Machine-learning estimates, not calculations

[ML-predicted r2SCAN+rVV10] CuPd (110) coating on quartz-type GeO₂ (0001) (remark: this method failed a lab check: a work of adhesion's change between two substrates): W_sep = 0.56 J/m2
[ML-predicted r2SCAN+rVV10] FeB (110) [Pnma]/Nb (100) [Im-3m] interface: W_sep = 4.08 J/m2
[ML-predicted r2SCAN+rVV10] MgAu (111) [Pm-3m]/Hf₅Ge₃ (10-11) [P6₃/mcm] interface: W_sep = 2.8 J/m2
[ML-predicted r2SCAN+rVV10] I4/m Hf5Te4(110) on Cmcm HfSi2(010): W_sep = 2.25 J/m2
[ML-predicted r2SCAN+rVV10] I4/mmm Y2BiO2(001) on P63/mmc Ti2GaN(10-11): W_sep = 2.01 J/m2
[ML-predicted r2SCAN+rVV10] Pm-3m Pd3Sn(100) on Pm-3m ZrRu(100): W_sep = 4.59 J/m2
[ML-predicted r2SCAN+rVV10] P63/mmc Ti(10-10) on Fm-3m Na2Se(111) (remark: this method failed a lab check: work of separation): W_sep = 0.94 J/m2
[ML-predicted r2SCAN+rVV10] LaInO₃ (100) [Pnma]/LiAlGe (110) [F-43m] interface: W_sep = 2.07 J/m2